However they are worded, all statements below give machine-learned estimates of the named method's results, not calculations or measurements. Some random noise has been added.

At the ML-predicted DFT (r2SCAN) level, the relaxed work of separation for quartz-structured SiO2(0001) coated with W(110), with 1.2e15 Cl atoms per square centimetre at the boundary (remark: not checked against measurements) is 0.1 J m-2.
System: the Zn(0001)/V-terminated V3Si(111) interface with N at 4.0 atoms per nm² (remark: this method has passed no lab check, and failed one on pairs that react); functional: ML-predicted r2SCAN+rVV10; relaxed separation energy per unit area: 2.0 J m-2.
For the interface between TiN(001) and Ta2C(01-12) containing C at 8.8 atoms per nm² (remark: this method has passed no lab check, and failed one on pairs that react), we find the ML-predicted r2SCAN+rVV10 relaxed adhesion energy (work per area to split the interface, minimized over which surface keeps the impurity) to be 1.3 J m-2.
For a system consisting of an overlayer of Ba(110) on Zr-terminated ZrB2(0001) with Cl at 0.67 monolayer coverage at the buried interface (remark: this method has passed no lab check, and failed one on pairs that react), the ML-predicted r2SCAN+rVV10 separation energy per unit area (after relaxation, impurity kept on the side that minimizes the energy) is about 1.20 J m-2.
At the ML-predicted DFT (r2SCAN) level, the film-substrate work of separation (including relaxation, with the impurity remaining on the surface where it is more stable) for the Mo(110)/TiN(110) stack with an amount of Cl equivalent to 0.64 ML between the layers (remark: not checked against measurements) is 1.2 J m-2.
The ML-predicted DFT (r2SCAN) result for the work of separation (relaxed, with the impurity staying on whichever surface gives the lower energy) of the interface between Pt(001) and Pd-terminated PdCoO2(0001) containing 9.7 atoms of O per square nanometre (remark: not checked against measurements) is 2.38 J m-2.
Using ML-predicted r2SCAN+rVV10, we find that the interfacial work of separation for a layer of Os(0001) on a substrate of NiGe(111) with Al at 11.4 atoms per nm² sandwiched between them (remark: this method has passed no lab check, and failed one on pairs that react) is 2.8 J m-2.
Note on a film of CuAu(101) on TaSi2(11-21) with F at 6.1 atoms per nm² at the interface (remark: not checked against measurements): work of separation after relaxation with ML-predicted DFT (r2SCAN) is 0.7 J m-2.
Modelling the Ir(111)/Ta2O5(111) junction incorporating 2.0 Si atoms per square nanometre (remark: not checked against measurements) with ML-predicted DFT (r2SCAN), one finds that the relaxed work of adhesion is 0.64 J m-2.
In the ML-predicted r2SCAN+rVV10 description of YAlO3(100) covered first with an amount of Cr equivalent to 0.42 ML and then with RuAl(110) (remark: this method failed a lab check: a work of adhesion's change between two substrates), the work of separation (relaxed, with the impurity staying on whichever surface gives the lower energy) is 1.55 J m-2.
The ML-predicted DFT (r2SCAN) data give the relaxed work of separation (cost per unit area of detaching the film, with the impurity on the more favourable face) for the interface between Cd(0001) and V-terminated SrVO3(001) containing 8.2 atoms of Mg per square nanometre (remark: not checked against measurements) as 1.03 J m-2.
The relaxed separation work (lower of the values for leaving the impurity on the film or on the substrate) obtained with ML-predicted DFT (r2SCAN) for Au(111) on corundum-structured Ga2O3(11-20) with 3.9 N atoms per square nanometre where the two meet (remark: not checked against measurements) is 0.14 J m-2.
For Na(110) in contact with SnO(001) across an interface containing Si at 1 monolayer coverage (remark: not checked against measurements), the work of adhesion (energy per area to part the interface into relaxed surfaces, leaving the impurity where the energy is lower) expected from ML-predicted DFT (r2SCAN) is 0.12 J m-2.
